Values estimated by a neural network for known or invented materials

According to ML-r2SCAN, CdBe2As2 [P-3m1] has a static dielectric constant of 23.9.
At the ML model of a learned potential level, amorphous Sb87Mg13 oxide shows a density (d) of 4.32 g/cm3.
At the ML-r2SCAN+rVV10 with HSE06 band edges level, the CdZnTe2 (100) [P-4m2] [zincblende (110)]/In6S7 (100) [P21/m] heterointerface shows a valence band discontinuity ΔEv (positive if higher in the film) of -0.23 eV.
According to ML-r2SCAN+rVV10, the (100) face of niobium oxytrifluoride (NbOF3) [P21/c] (from the bulk band edges) has an IP of 10.34 eV.
According to ML-r2SCAN+rVV10, the (111) face of Ca2SnSe4 [Fd-3m] has a surface formation energy of 0.58 J m-2.
According to ML-r2SCAN with HSE06's shift, amorphous Al59Ta41 oxide (remark: a learned potential made the glass; this method failed a lab check) has an estimated Tauc gap of 4.93 eV.
According to ML-r2SCAN+rVV10, the (100) surface of Cd3PI2Br [Pm] has an IP of 6.04 eV.
According to ML-r2SCAN, a-CoFeYAl (atomic ratio Co:Fe:Y:Al = 36:34:22:8) (remark: a learned potential made the glass) has a mass per unit volume of 6.45 g/cm3.
At the ML-r2SCAN+rVV10 level, Ru (0001) on top of C40-type TaSi2 (11−21) (remark: this method failed a lab check) shows an interfacial work of separation of 4.90 J m-2.
At the ML-r2SCAN level, a crystalline N gate on a-Al2O3, with 2 interfacial O atoms per nm² (remark: a learned potential made the glass; this method failed a lab check) shows an effective work function of 4.73 eV.
According to ML-r2SCAN, a-FeAlNi (atomic ratio Fe:Al:Ni = 59:34:7) (remark: a learned potential made the glass; the modulus is about 15% above a fully relaxed glass's) has a modulus of elasticity of 137 GPa.
According to ML-r2SCAN with HSE06's shift, melt-quenched amorphous Ta–Si–O–N (21.4 at.% Ta, 13.7 at.% Si, 32.4 at.% O and 32.4 at.% N) (remark: a learned potential made the glass; this method failed a lab check) has an estimated Tauc gap of 3.35 eV.